These calculated values have been blurred a little, so none is exact.

We report the approximate HSE06 complex binding energy (neutral pair from neutral constituents, energy released on pairing) for the Al–Mg complex (AlGa–MgGa) in beta-gallia (C2/m) as about 0.0 eV.
For a system consisting of the Al–Al complex (AlHf–AlHf) in monoclinic ordered Hf0.5Zr0.5O2 (Pc, compositionally ordered alloy) (remark: the host may rearrange around Al_Hf–Al_Hf(0)), the approximate HSE06 complex binding energy (neutral pair from neutral constituents, energy released on pairing) is about 1.1 eV.
If approximate HSE06 is used for the Re–H complex (Re(Mo)–H(i)) in 2H-molybdenum(IV) sulfide (P6_3/mmc) (remark: the donor level of Re_Mo is probably too deep), the resulting complex binding energy (neutral pair from neutral constituents, energy released on pairing) is 0.74 eV.
Turning to the vacancy–H complex (Va(W)–H(i)) in 2H-tungsten disulphide, the approximate HSE06 complex binding energy (neutral pair from neutral constituents, energy released on pairing) amounts to 2.66 eV.
Entry for Mg on Hf's site next to Mg on Hf's site in HfZrO4 (Pc, an ordered alloy) (remark: the host may rearrange around Mg_Hf–Mg_Hf(0); the host may rearrange around Mg_Hf(0)): approximate HSE06 complex binding energy (neutral pair from neutral constituents, energy released on pairing) = about 2.31 eV.
Approximate HSE06 puts the complex binding energy (neutral pair from neutral constituents, energy released on pairing) for the Al–Lu complex (AlHf–LuHf) in monoclinic hafnium dioxide (remark: the host may rearrange around Al_Hf–Lu_Hf(0)) at 1.2 eV.
For the O–H complex (O(C)–H(i)) in 3C-carborundum, the approximate HSE06 complex binding energy (neutral pair from neutral constituents, energy released on pairing) is 2.47 eV.
What does approximate HSE06 give for the complex binding energy (neutral pair from neutral constituents, energy released on pairing) of the Ta–O complex (Ta(Hf)–O(i)) in monoclinic ordered Hf0.5Zr0.5O2 (Pc, compositionally ordered alloy) (remark: the host may rearrange around Ta_Hf–O_i(0))? about 2.27 eV.
The complex binding energy (neutral pair from neutral constituents, energy released on pairing) that approximate HSE06 assigns to the B–B complex (BGe–BGe) in zinc-blende Si0.5Ge0.5 (compositionally ordered alloy) is -0.29 eV.
Modelling Hf on Al's site next to a vacancy of O in rhombohedral LaAlO3 (R-3c) with approximate HSE06, one finds that the complex binding energy (neutral pair from neutral constituents, energy released on pairing) is about 0.27 eV.
Method: approximate HSE06; property: complex binding energy (neutral pair from neutral constituents, energy released on pairing); structure: the In–S complex (InGe–SGe) in alpha-germanium; value: 1.63 eV.
Within approximate HSE06, the complex binding energy (neutral pair from neutral constituents, energy released on pairing) for C on O's site next to Mg on In's site in bixbyite In2O3 (Ia-3) (remark: C_O–Mg_In(+3) has rearranged away from the named sites) comes to about 3.1 eV.
Applied to the As–Ti complex (AsSi–TiSi) in 4H-carborundum, approximate HSE06 gives the complex binding energy (neutral pair from neutral constituents, energy released on pairing) as 0.77 eV.
The approximate HSE06 value of the complex binding energy (neutral pair from neutral constituents, energy released on pairing) for the C–Si complex (CN–SiGa) in alpha-gallium(III) nitride is about 3.01 eV.
Approximate HSE06 | the Al–Y complex (AlHf–YHf) in o-hafnium dioxide (Pca2_1) | complex binding energy (neutral pair from neutral constituents, energy released on pairing) | about 1.4 eV
The complex binding energy (neutral pair from neutral constituents, energy released on pairing) that approximate HSE06 assigns to the As–Si complex (AsC–SiC) in cubic carbon (Fd-3m) is about -1.90 eV.
Within approximate HSE06, the complex binding energy (neutral pair from neutral constituents, energy released on pairing) for the In–Y complex (InHf–YHf) in monoclinic hafnium dioxide (P2_1/c) (remark: the host may rearrange around In_Hf–Y_Hf(0)) comes to 0.86 eV.
